* Ccce AuSn4(001) on Fm-3m K2PdCl6(111): ML-r²SCAN+rVV10 with HSE06 band edges (remark: this method failed a lab check) n-SBH 0.40 eV
* LiZn(100)/InS(010): ML-r²SCAN+rVV10 with HSE06 band edges (remark: this method failed a lab check) n-SBH 0.68 eV